Surrogate-model predictions

[ML-estimated r2SCAN+rVV10] A15 Nb3Au (100)/cubic ZrRu (100) interface: work of separation W_sep = 4.91 J m-2
[ML-estimated r2SCAN+rVV10] P63/mmc Cr2AlC(0001) on Pm-3m NdB6(111): work of separation W_sep = 3.91 J m-2